Surrogate-model predictions

{"compound": "CaFe2O4-type SrY₂O₄(100)/rhombohedral NaLuS₂(0001) interface", "method": "ML-predicted r²SCAN+rVV10", "work of separation [J/m²]": 0.8}
{"compound": "cubic TaC(100)/cubic YSe(100) interface", "method": "ML-predicted r²SCAN+rVV10", "work of separation [J/m²]": 1.3}
{"compound": "B2 TiRe(111)/hexagonal V₂AlC(0001) interface", "method": "ML-predicted r²SCAN+rVV10", "work of separation [J/m²]": 5.3}
{"compound": "tetragonal Ta₄N₅(100)/tetragonal SnF₄(001) interface", "method": "ML-predicted r²SCAN+rVV10", "remark": "this method failed a lab check: work of separation", "work of separation [J/m²]": 2.5}
{"compound": "Fe(110)/rutile-type GeO₂(101)", "method": "ML-predicted r²SCAN+rVV10", "remark": "this method failed a lab check: a work of adhesion's change between two substrates", "work of separation [J/m²]": 2.5}
{"compound": "Pm-3m ZrRh3(110) on Pm-3m ScPt3(111)", "method": "ML-predicted r²SCAN+rVV10", "work of separation [J/m²]": 3.8}
{"compound": "cubic Nb₃Sn(111)/cubic PbSe(111) interface", "method": "ML-predicted r²SCAN+rVV10", "remark": "this method failed a lab check: work of separation", "work of separation [J/m²]": 2}
{"compound": "L21 Co₂FeAl(110)/tetragonal CuAlSe₂(101) interface", "method": "ML-predicted r²SCAN+rVV10", "remark": "this method failed a lab check: work of separation", "work of separation [J/m²]": 1.6}
{"compound": "P6/mmm ThIr5(11-21) on Pnma Pt2Ge3(201)", "method": "ML-predicted r²SCAN+rVV10", "work of separation [J/m²]": 3.6}
{"compound": "hexagonal NdGa₂(0001)/tetragonal TiSb₂(112) interface", "method": "ML-predicted r²SCAN+rVV10", "work of separation [J/m²]": 2.3}
{"compound": "orthorhombic IrSi(011)/cubic AlP(100) interface", "method": "ML-predicted r²SCAN+rVV10", "remark": "this method failed a lab check: work of separation", "work of separation [J/m²]": 2.2}
{"compound": "cubic Nb₃Al₂C(110)/rhombohedral SrCN₂(011̄2) interface", "method": "ML-predicted r²SCAN+rVV10", "remark": "this method failed a lab check: work of separation", "work of separation [J/m²]": 1.1}
{"compound": "tetragonal FePt(001)/L10 NbIr(100) interface", "method": "ML-predicted r²SCAN+rVV10", "work of separation [J/m²]": 4.9}
{"compound": "cubic SrHg(100)/rhombohedral La₄Ti₃O₁₂(0001) interface", "method": "ML-predicted r²SCAN+rVV10", "remark": "this method failed a lab check: work of separation", "work of separation [J/m²]": 1.2}
{"compound": "fcc Co(110)/monoclinic HfSe₃(001) interface", "method": "ML-predicted r²SCAN+rVV10", "remark": "this method failed a lab check: work of separation", "work of separation [J/m²]": 1.7}
{"compound": "cubic ScAs(100)/cubic PbS(100) interface", "method": "ML-predicted r²SCAN+rVV10", "remark": "this method failed a lab check: work of separation", "work of separation [J/m²]": 0.5}
{"compound": "Tl(0001)/Li₂O(111)", "method": "ML-predicted r²SCAN+rVV10", "remark": "this method failed a lab check: a work of adhesion's change between two substrates", "work of separation [J/m²]": 0.4}
{"compound": "fcc Rh(111)/FeB-type ZrGe(010) interface", "method": "ML-predicted r²SCAN+rVV10", "work of separation [J/m²]": 4.2}
{"compound": "hexagonal WSe₂(0001)/orthorhombic Ag₂GeS₃(010) interface", "method": "ML-predicted r²SCAN+rVV10", "work of separation [J/m²]": 0.3}
{"compound": "Al(111)/LaScO₃(001)", "method": "ML-predicted r²SCAN+rVV10", "remark": "this method failed a lab check: a work of adhesion's change between two substrates", "work of separation [J/m²]": 1.3}
{"compound": "NaCl-type NdTe(100)/cubic YH₂(111) interface", "method": "ML-predicted r²SCAN+rVV10", "work of separation [J/m²]": 0.9}
{"compound": "Pm-3m CuAu3(110) on I4/mmm CaO2(001)", "method": "ML-predicted r²SCAN+rVV10", "remark": "this method failed a lab check: work of separation", "work of separation [J/m²]": 0.9}
{"compound": "cubic SrMg(110)/cuprite Cu₂O(110) interface", "method": "ML-predicted r²SCAN+rVV10", "remark": "this method failed a lab check: work of separation", "work of separation [J/m²]": 2.6}
{"compound": "C15 PrMg₂(111)/cubic LuRh₂(111) interface", "method": "ML-predicted r²SCAN+rVV10", "work of separation [J/m²]": 3.5}
{"compound": "tetragonal Hf₂Ge(112)/orthorhombic ScSi(010) interface", "method": "ML-predicted r²SCAN+rVV10", "work of separation [J/m²]": 2.4}
{"compound": "hexagonal PdTe(101̄0)/orthorhombic LaScO₃(100) interface", "method": "ML-predicted r²SCAN+rVV10", "remark": "this method failed a lab check: work of separation", "work of separation [J/m²]": 0.7}
{"compound": "cubic SrPd₂(111)/tetragonal Pt₃Ge(211) interface", "method": "ML-predicted r²SCAN+rVV10", "work of separation [J/m²]": 2.8}
{"compound": "MAX-phase Zr₂InN(0001)/tetragonal Ti₄O₅(101) interface", "method": "ML-predicted r²SCAN+rVV10", "work of separation [J/m²]": 3.1}
{"compound": "rhombohedral NiS(101̄1)/L12 CuAu₃(111) interface", "method": "ML-predicted r²SCAN+rVV10", "work of separation [J/m²]": 1.7}
{"compound": "Pd(001)/LaAlO₃(101̄0)", "method": "ML-predicted r²SCAN+rVV10", "remark": "this method failed a lab check: a work of adhesion's change between two substrates", "work of separation [J/m²]": 1.2}
{"compound": "rhombohedral SbI₃(0001)/hexagonal Li₃As(101̄0) interface", "method": "ML-predicted r²SCAN+rVV10", "work of separation [J/m²]": 0.4}
{"compound": "cubic ZrRu(100)/tetragonal Cs₂HgO₂(001) interface", "method": "ML-predicted r²SCAN+rVV10", "remark": "this method failed a lab check: work of separation", "work of separation [J/m²]": 0.8}